Output of a DFT surrogate for materials that may not exist:

[ML-r²SCAN] amorphous Si69La31 oxynitride with 27% N (remark: a learned potential made the glass): ΔE_form = -2.63 eV atom⁻¹
[ML-r²SCAN] non-crystalline (Sc2O3)0.333(SiO2)0.587(TiO2)0.08 (remark: a learned potential made the glass): ΔE_form = -3.28 eV atom⁻¹
[ML-r²SCAN] non-crystalline Si0.53Sr0.34Ta0.13O1.15N0.383 (remark: a learned potential made the glass): ΔE_form = -2.58 eV atom⁻¹
[ML-r²SCAN+D3] non-crystalline As42Se54S4 (remark: a learned potential made the glass): ΔE_form = -0.02 eV atom⁻¹
[ML-r²SCAN+D3] non-crystalline Si11As14Se75 (remark: a learned potential made the glass): ΔE_form = -0.10 eV atom⁻¹
[ML-r²SCAN+D3] non-crystalline As34Sb11S55 (remark: a learned potential made the glass): ΔE_form = -0.09 eV atom⁻¹
[ML-r²SCAN] amorphous Sc59S41 oxide (remark: a learned potential made the glass): ΔE_form = -3.00 eV atom⁻¹
[ML-r²SCAN] amorphous Si77Ti23 oxynitride with 35% N (remark: a learned potential made the glass): ΔE_form = -2.20 eV atom⁻¹
[ML-r²SCAN] amorphous Ta61Se27Al12 oxynitride with 17% N (remark: a learned potential made the glass): ΔE_form = -2.34 eV atom⁻¹
[ML-r²SCAN] non-crystalline Si0.8Sr0.2O0.9N0.6 (remark: a learned potential made the glass): ΔE_form = -2.20 eV atom⁻¹
[ML-r²SCAN+D3] non-crystalline Si9As5Te18S68 (remark: a learned potential made the glass): ΔE_form = -0.11 eV atom⁻¹
[ML-r²SCAN+D3] non-crystalline Ge32Si22Te16Se30 (remark: a learned potential made the glass): ΔE_form = -0.05 eV atom⁻¹
[ML-r²SCAN+D3] amorphous As16Sb10Ga4Te59Se11 (remark: a learned potential made the glass): ΔE_form = 0.02 eV atom⁻¹
[ML-r²SCAN] non-crystalline (SiO2)0.718(Al2O3)0.224(Sc2O3)0.058 (remark: a learned potential made the glass): ΔE_form = -3.04 eV atom⁻¹
[ML-r²SCAN] non-crystalline (SiO2)0.529(MgO)0.322(Al2O3)0.08(La2O3)0.069 (remark: a learned potential made the glass): ΔE_form = -3.07 eV atom⁻¹
[ML-r²SCAN+D3] non-crystalline Ge27Sb15Se2S56 (remark: a learned potential made the glass): ΔE_form = -0.23 eV atom⁻¹
[ML-r²SCAN+D3] non-crystalline Ge4Sb23Te73 (remark: a learned potential made the glass): ΔE_form = 0.03 eV atom⁻¹
[ML-r²SCAN+D3] non-crystalline Si14As38Se36S12 (remark: a learned potential made the glass): ΔE_form = -0.17 eV atom⁻¹
[ML-r²SCAN+D3] non-crystalline La6Ge13As30Te51 (remark: a learned potential made the glass): ΔE_form = -0.01 eV atom⁻¹
[ML-r²SCAN] amorphous Si51Mg44Ti5 oxynitride with 28% N (remark: a learned potential made the glass): ΔE_form = -2.38 eV atom⁻¹
[ML-r²SCAN] non-crystalline (SiO2)0.746(Al2O3)0.172(SrO)0.071(La2O3)0.012 (remark: a learned potential made the glass): ΔE_form = -3.02 eV atom⁻¹
[ML-r²SCAN+D3] non-crystalline Ga5Si23Te9Se63 (remark: a learned potential made the glass): ΔE_form = -0.32 eV atom⁻¹
[ML-r²SCAN+D3] amorphous As15Te7S78 (remark: a learned potential made the glass): ΔE_form = 0.04 eV atom⁻¹
[ML-r²SCAN+D3] non-crystalline Ga4As51Te45 (remark: a learned potential made the glass): ΔE_form = 0.08 eV atom⁻¹